{"formula": "a-Si0.48Ti0.21Al0.2B0.11O1.845", "xc": "ML-r²SCAN+rVV10", "remark": "a learned potential made the glass", "density ρ [g/cm3]": 2.56}
{"formula": "amorphous Si39Ta33Zr20Y8 oxide", "xc": "ML-r²SCAN+rVV10", "remark": "a learned potential made the glass", "density ρ [g/cm3]": 4.99}
{"formula": "amorphous As46Ga44Mo10 oxide", "xc": "ML-r²SCAN+rVV10", "remark": "a learned potential made the glass", "density ρ [g/cm3]": 4.40}
{"formula": "a-Ge18Se35Te47", "xc": "ML-r²SCAN+rVV10", "remark": "a learned potential made the glass", "density ρ [g/cm3]": 4.96}
{"formula": "amorphous Cr19Ni81 alloy", "xc": "ML-r²SCAN", "remark": "a learned potential made the glass", "density ρ [g/cm3]": 8.52}
{"formula": "a-Ti0.61Zr0.21Ge0.18O2", "xc": "ML-r²SCAN+rVV10", "remark": "a learned potential made the glass", "density ρ [g/cm3]": 4.33}
{"formula": "amorphous Al16B15Co59W10 alloy", "xc": "ML-r²SCAN", "remark": "a learned potential made the glass", "density ρ [g/cm3]": 8.95}
{"formula": "amorphous Sb46S45Te9", "xc": "ML-r²SCAN+rVV10", "remark": "a learned potential made the glass", "density ρ [g/cm3]": 4.63}
{"formula": "a-Ge0.8Zr0.2O2", "xc": "ML-r²SCAN+rVV10", "remark": "a learned potential made the glass", "density ρ [g/cm3]": 4.04}
{"formula": "amorphous La89Y11 oxide", "xc": "ML-r²SCAN+rVV10", "remark": "a learned potential made the glass", "density ρ [g/cm3]": 6.08}
{"formula": "a-Ge28Se19Te53", "xc": "ML-r²SCAN+rVV10", "remark": "a learned potential made the glass", "density ρ [g/cm3]": 5.10}
{"formula": "a-Si0.45P0.42B0.13O2.145", "xc": "ML-r²SCAN+rVV10", "remark": "a learned potential made the glass", "density ρ [g/cm3]": 2.34}